Provenance: each value below was estimated by a machine-learned model emulating the named method, and none was calculated or measured. Some random noise has been added.

We report the estimated HSE06 trapping energy (energy released when the neutral cluster binds one more neutral interstitial) for interstitial Au held at the vacancy-centred As2V cluster in Ge as 4.4 eV.
Checked the estimated HSE06 pair binding strength (energy by which the neutral pair lies below its separate neutral constituents) for a single Al atom replacing Si with In at a site normally held by Ge as its nearest neighbour in SiGe, ordered as zinc blende (the real alloy is random) and got about 0.00 eV.
The entry for a single Li interstitial held at a complex of one vacancy and three In on adjoining lattice sites in Si (Fd-3m) records the estimated HSE06 capture energy (drop in energy on adding one neutral interstitial to the neutral cluster) as 0.91 eV.
Evaluating the pair stabilization energy (energy saved by combining two neutral defects into a neutral complex) for the nearest-neighbour configuration of Y at a site normally held by Ge and Zn on the Ge sublattice in SiGe (F-43m) with estimated HSE06 gives about 1.3 eV.
Estimated HSE06 predicts the binding energy of the added interstitial for a vacancy decorated with one In on adjacent substitutional sites in germanium after capturing Zn at an interstitial site (remark: all defects neutral) to be 3.6 eV.
For the association energy (energy released on pairing, with all species neutral) for Na on the Si sublattice and Cd substituting for Si side by side in silicon, the estimated HSE06 value is about 1.21 eV.
